Learned estimates of DFT results for materials that may not exist (not calculations):

[ML-DFT-r2SCAN] Er3LaS6(1 0 -1) surface [P21/m], from the bulk band edges (remark: 4f levels left out): VBM depth below vacuum = 5.8 eV
[ML-DFT-HSE06] Ba3P6Si4(1 0 -1) surface [P21/m], from the bulk band edges: VBM depth below vacuum = 3.0 eV
[ML-DFT-r2SCAN] C3HfV2 [P-3m1]: electron-phonon resistivity at 300 K = 67 μΩ cm
[ML-r²SCAN+rVV10] trigonal Rb2PtC2(11-20)/cubic ScN(100) stack (remark: this method failed a lab check): work of separation = 0.5 J m⁻²
[ML-DFT-r2SCAN] S6Sc3Y [P21/m]: formation energy = -2.2 eV atom⁻¹
[ML-r²SCAN with HSE06's shift] amorphous Si48Au40Zr12 oxynitride with 47% N (remark: a learned potential made the glass; this method failed a lab check): predicted E_g (Tauc) = 3.2 eV
[ML-r²SCAN, quasi-harmonic to first order] Ga2In4Ir2MgMn3Pt12 [P2/m]: average linear CTE at room temperature (r2SCAN) = 10 ppm/K
[ML-RPBE] TbNiIrGa2 [P4/nmm], (112) surface: sulfur adsorption energy calculated with the RPBE functional = -1.8 eV
[ML-DFT-r2SCAN] LaMgScPd2 [P-4]: formation energy = -0.7 eV atom⁻¹
[ML-r²SCAN with hybrid band edges] amorphous Nb2Zr2O9–InAs interface (remark: a learned potential made the glass; this method failed a lab check): ΔE_c (Nb2Zr2O9 relative to InAs) = 2.3 eV
[ML-DFT-r2SCAN] amorphous Ga42Ge37Sb21 oxide (remark: a learned potential made the glass): static relative permittivity ε_r = 10
[ML-DFT-r2SCAN] As2Pd5(1 1 3) surface [P4/mmm]: E_surf = 1.0 J m⁻²